## hexagonal Rh3Hf (P63/mmc, No. 194)
ML-r2SCAN results
mean vibrational frequency: 154 1/cm

## orthorhombic OsTm2B6 (Pbam, No. 55)
ML-r2SCAN results
550 nm reflectance: 44 %

## hexagonal RbAs4O6I (P6/mmm, No. 191)
ML-r2SCAN+rVV10 shifted to the HSE06 gap results
threshold energy for direct absorption of 1 per micrometer: 4.2 eV

## tetragonal BCu6Si2 (P4/mmm, No. 123)
ML-r2SCAN results
remark: probably metallic, and in good metals electrons carry most of the heat
minimum lattice thermal conductivity: 1.2 W/m-K